Surrogate-model predictions

| compound | space group | case | theory | result |
|---|---|---|---|---|
| bulk 2H-MoS2 | - | lanthanum substituting for molybdenum beside a B_Mo substitution | ML-predicted HSE06 | binding energy (positive if they attract) (B_Mo(-1) + La_Mo(0) → B_Mo–La_Mo(-1)) 1.54 eV |
| α-quartz SiO2 | - | Br replacing an O atom next to a Si_i interstitial | ML-HSE06 | energy gain upon Br_O(0) + Si_i(0) → Br_O–Si_i(0) 2.18 eV |
| diamond (C) | - | O on C's site next to Sc on C's site | surrogate HSE06 | binding energy for all-neutral constituents 5.47 eV |
| Cu2O | Pn-3m | 1NN complex of a single Sc atom replacing Cu with interstitial H | estimated HSE06 | pair binding energy (Sc_Cu(+1) + H_i(0) → Sc_Cu–H_i(+1)) 1.09 eV |
| h-BN | P63/mmc | nearest-neighbour configuration of substitutional Si on the B site and the Sc_B substitutional defect | ML-estimated HSE06 | binding energy, neutral complex from neutral partners 0.6 eV |
| rutile SnO2 | - | nearest-neighbour configuration of the H interstitial and Mn substituting for Sn | ML-estimated HSE06 | binding energy of the complex formed via Mn_Sn(+2) + H_i(+1) → Mn_Sn–H_i(+3) -0.56 eV |
| β-Si3N4 | - | Sn at a site normally held by Si as a nearest neighbour of Mg occupying one Si site | estimated HSE06 | binding energy for all-neutral constituents 0.33 eV |
| alpha-GaN | - | nearest-neighbor pair of a Ga interstitial and substitutional Na on the Ga sublattice | ML-HSE06 | binding energy (positive if they attract) (Na_Ga(-1) + Ga_i(+3) → Na_Ga–Ga_i(+2)) 3.86 eV |
| crystalline InGaZnO4, with Ga and Zn ordered in rows | - | nearest-neighbor pair of Zn substituting for Ga and an Al_Zn substitution | ML-estimated HSE06 | energy lowering upon pairing, Al_Zn(+1) + Zn_Ga(0) → Al_Zn–Zn_Ga(+1) 0.1 eV |
| MgO | Fm-3m | substitutional B on the Mg site and a single Cu atom replacing Mg side by side | ML-HSE06 | fixed-charge binding energy for B_Mg(-1) + Cu_Mg(-1) → B_Mg–Cu_Mg(-2) 0.74 eV |
| cubic Y2O3 | Ia-3 | Mo_Y-H_i complex | ML-HSE06 | neutral binding energy 2.96 eV |
| zinc-blende CdTe | F-43m | complex of a single Ti atom replacing Cd and one Br atom in place of a host Te atom at nearest-neighbour separation | surrogate HSE06 | charge-neutral pair binding energy 0.35 eV |
| 4H-SiC | P63mc | Be on C's site next to interstitial H | estimated HSE06 | neutral-state association energy 3.62 eV |
| HfZrO4 | Pc | first-neighbour pair formed by one As atom in place of a host Zr atom and Sr at a site normally held by Hf, an ordered alloy | ML-predicted HSE06 | binding energy associated with As_Zr(+1) + Sr_Hf(-2) → As_Zr–Sr_Hf(-1) 0.87 eV |
| wurtzite AlN | - | extra, interstitial sodium atom beside silicon replacing an aluminum atom | estimated HSE06 | binding energy (positive if they attract) (Si_Al(-1) + Na_i(+1) → Si_Al–Na_i(0)) 1.47 eV |
| monoclinic ZrO2 | - | Be on Zr's site next to a vacancy of O | estimated HSE06 | energy released by the reaction Be_Zr(-2) + v_O(+2) → Be_Zr–v_O(0) 2.02 eV |